Machine-learning estimates, not calculations

cubic YZn (111)/rhombohedral Sb (01-15) interface | ML-estimated r²SCAN+rVV10 | work per unit area to separate the interface into two free surfaces: 2.6 J m-2
fcc Ag (110)/tetragonal Fe2B (211) interface | ML-estimated r²SCAN+rVV10 | work per unit area to separate the interface into two free surfaces: 2.3 J m-2
hexagonal Hf (0001)/cubic ZrC (100) interface | ML-estimated r²SCAN+rVV10 | work per unit area to separate the interface into two free surfaces: 3.2 J m-2
tetragonal V5Si3 (101)/rhombohedral AlF3 (01-12) interface | ML-estimated r²SCAN+rVV10 (remark: this method failed a lab check: work of separation) | work per unit area to separate the interface into two free surfaces: 1 J m-2
cubic CoAl (100)/cubic InP (110) interface | ML-estimated r²SCAN+rVV10 (remark: this method failed a lab check: work of separation) | work per unit area to separate the interface into two free surfaces: 3.8 J m-2
fcc Cu (111)/cubic KHgF3 (110) interface | ML-estimated r²SCAN+rVV10 (remark: this method failed a lab check: work of separation) | work per unit area to separate the interface into two free surfaces: 1.6 J m-2
Pnnm FeSe2(010) on Fm-3m RbCl(100) | ML-estimated r²SCAN+rVV10 | work per unit area to separate the interface into two free surfaces: 0.2 J m-2
rock-salt NiO (100)/tetragonal Rb2HgO2 (110) interface | ML-estimated r²SCAN+rVV10 | work per unit area to separate the interface into two free surfaces: 0.7 J m-2
perovskite Ti3AlC (110)/cubic ZnSe (100) interface | ML-estimated r²SCAN+rVV10 (remark: this method failed a lab check: work of separation) | work per unit area to separate the interface into two free surfaces: 2.7 J m-2
WO2 (100)–AgMg (110) interface | ML-estimated r²SCAN+rVV10 (remark: this method has passed no lab check, and failed one on pairs that react) | reversible work per unit area to separate the interface into two free surfaces: 1.6 J m-2
anatase-type TiO2 (001)–Zn (0001) interface | ML-estimated r²SCAN+rVV10 (remark: this method failed a lab check: a work of adhesion's change between two substrates) | reversible work per unit area to separate the interface into two free surfaces: 0.6 J m-2
WC-type ZrTe (10-10)/rhombohedral Ti2O3 (11-20) interface | ML-estimated r²SCAN+rVV10 | work per unit area to separate the interface into two free surfaces: 0.4 J m-2
body-centered tetragonal In (001)/rhombohedral CdCl2 (0001) interface | ML-estimated r²SCAN+rVV10 (remark: this method failed a lab check: work of separation) | work per unit area to separate the interface into two free surfaces: 0.2 J m-2
orthorhombic Mo2C (101)/hexagonal Ru (10-10) interface | ML-estimated r²SCAN+rVV10 | work per unit area to separate the interface into two free surfaces: 4.8 J m-2
β-W (111)/cubic TbHg (100) interface | ML-estimated r²SCAN+rVV10 | work per unit area to separate the interface into two free surfaces: 4 J m-2
α-Ga (100)/fcc Co (111) interface | ML-estimated r²SCAN+rVV10 | work per unit area to separate the interface into two free surfaces: 3.3 J m-2
P-6m2 MoP(10-11) on P4/mmm TiAl(110) | ML-estimated r²SCAN+rVV10 | work per unit area to separate the interface into two free surfaces: 4 J m-2
tetragonal RbAlF4 (100)/orthorhombic Sr2Si (010) interface | ML-estimated r²SCAN+rVV10 | work per unit area to separate the interface into two free surfaces: 0.6 J m-2
orthorhombic NiGe (101)/cubic NiAl (111) interface | ML-estimated r²SCAN+rVV10 | work per unit area to separate the interface into two free surfaces: 3.4 J m-2
orthorhombic TiSi (001)/trigonal BaMg2Bi2 (0001) interface | ML-estimated r²SCAN+rVV10 (remark: this method failed a lab check: work of separation) | work per unit area to separate the interface into two free surfaces: 1.2 J m-2
fcc Ag (111)/monoclinic PbTi3O7 (001) interface | ML-estimated r²SCAN+rVV10 (remark: this method failed a lab check: work of separation) | work per unit area to separate the interface into two free surfaces: 0.8 J m-2
rhombohedral Y2C (10-14)/orthorhombic ScGe2 (001) interface | ML-estimated r²SCAN+rVV10 | work per unit area to separate the interface into two free surfaces: 2 J m-2
I4/mcm CoSn2(101) on R-3m PtTe(0001) | ML-estimated r²SCAN+rVV10 | work per unit area to separate the interface into two free surfaces: 0.7 J m-2
orthorhombic HfSi (210)/cubic YZn (100) interface | ML-estimated r²SCAN+rVV10 | work per unit area to separate the interface into two free surfaces: 2.5 J m-2